## Ba2NdSc14Sn7N9 [P63/mmc], (0001) surface
an ML model of the study of adsorption in HSE06 (starting from r2SCAN's structures) results
CO adsorption energy (HSE06): -0.7 eV

## monoclinic intermetallic Sr2AuSn [P21/m, no. 11]
ML-r2SCAN meta-GGA results
B_0: 37 GPa

## a-SiO2/a-HfO2 interface with Ca–Zr oxide interlayer (cation ratio 50:50)
ML-r2SCAN meta-GGA results
remark: a learned potential made the glass; this method failed a lab check; the HfO2 is largely crystalline
change in threshold voltage: -0.49 V

## triclinic SrCaTbBiO6 [P-1, no. 2]
ML-r2SCAN+rVV10 results
E_form: -2.7 eV per atom